* non-crystalline Al0.53Si0.47O1.22N0.34: ML-hybrid DFT (HSE06) (remark: a learned potential made the glass) predicted bandgap energy with band tails included 4.55 eV
* non-crystalline TiO2-Al2O3-GeO2 (molar ratio 77.5:12.4:10.1): ML-hybrid DFT (HSE06) (remark: a learned potential made the glass) predicted bandgap energy with band tails included 3.97 eV
* non-crystalline Al2O3-SiO2-TiO2 (molar ratio 25:43.7:31.2): ML-hybrid DFT (HSE06) (remark: a learned potential made the glass) predicted bandgap energy with band tails included 4.42 eV
* non-crystalline Te52Se48: ML-hybrid DFT (HSE06) (remark: a learned potential made the glass) predicted bandgap without tail states 1.34 eV
* non-crystalline Te64Ga36: ML-r2SCAN+D3 (remark: a learned potential made the glass) predicted bandgap without tail states 1.21 eV
* non-crystalline Si0.63Y0.37O1.3N0.34: ML-DFT (r2SCAN) (remark: a learned potential made the glass) predicted bandgap energy with band tails included 3.78 eV
* non-crystalline GeO2-Al2O3-SrO (molar ratio 67.1:15.6:17.3): ML-hybrid DFT (HSE06) (remark: a learned potential made the glass) predicted bandgap energy with band tails included 4.76 eV
* amorphous As68La24Y8 oxynitride with 28% N: ML-DFT (r2SCAN) (remark: a learned potential made the glass) predicted bandgap energy with band tails included 2.76 eV
* amorphous Al62As38 oxide: ML-hybrid DFT (HSE06) (remark: a learned potential made the glass) predicted bandgap energy with band tails included 4.85 eV
* non-crystalline SiO2-SrO-La2O3 (molar ratio 54.3:39.4:6.4): ML-hybrid DFT (HSE06) (remark: a learned potential made the glass) predicted bandgap energy with band tails included 5.47 eV
* non-crystalline Te53Si25S22: ML-r2SCAN+D3 (remark: a learned potential made the glass) predicted bandgap without tail states 1.46 eV
* non-crystalline SiO2-Ta2O5-MgO-TiO2 (molar ratio 59.4:14.3:18.3:8): ML-hybrid DFT (HSE06) (remark: a learned potential made the glass) predicted bandgap energy with band tails included 4.69 eV
* Si0.77Mg0.13La0.1O1.635N0.123 glass: ML-hybrid DFT (HSE06) (remark: a learned potential made the glass) predicted bandgap energy with band tails included 5.03 eV
* non-crystalline Se56Sb23As21: ML-r2SCAN+D3 (remark: a learned potential made the glass) predicted bandgap without tail states 1.51 eV
* amorphous Ge19V14Ga27Se40: ML-r2SCAN+D3 (remark: a learned potential made the glass) predicted bandgap without tail states 1.61 eV
* amorphous Ge32Si16Te31S21: ML-hybrid DFT (HSE06) (remark: a learned potential made the glass) predicted bandgap without tail states 1.70 eV